Approximate values: calculated results with some random noise added.

Estimated bulk-to-site segregation energy for substitutional Se on Si site 10 (5 Ti and 4 Si neighbors) in the film of the amorphous Ti0.50Si0.50/Si contact (sample 24) (approximate HSE06+SOC): -1.5 eV.
This section concerns In_Si at the a-Ti0.33Si0.67/Si contact (plane 2, site 2, 4 Si neighbours, sample 4), whose bulk-to-site segregation energy in approximate HSE06+SOC is about -0.5 eV.
The table lists the approximate r2SCAN (VASP, relaxed) bulk-to-site segregation energy for As_Si at the a-Pt0.50Si0.50/Si contact (plane 5, site 1, 4 Si neighbours, sample 3) as -0.36 eV.
For reference, the approximate r2SCAN (VASP, relaxed, cells: 2, spin orbit: False) bulk-to-site segregation energy for substitutional Sb on Si site 1 (3 Ti, 2 Ge and 1 Si neighbors) in plane 1 of the amorphous Ti0.62(Si,Ge)0.38/Si0.5Ge0.5 interface (sample 3) is -1.42 eV.
In the case of B_Si at the a-Co0.50Si0.50/Si contact (plane 4, site 1, 4 Si neighbours, sample 3), the bulk-to-site segregation energy from approximate r2SCAN (VASP, relaxed, k points: 4) is about -0.43 eV.
Within the approximate r2SCAN (Ansatz, on VASP's structure) approximation, the bulk-to-site segregation energy for the gallium impurity occupying germanium site 3 in plane 4, surrounded by 1 Ge and 3 Si, at an amorphous Ti0.50(Si,Ge)0.50 contact on Si0.5Ge0.5 (sample 4) takes the value -0.30 eV.
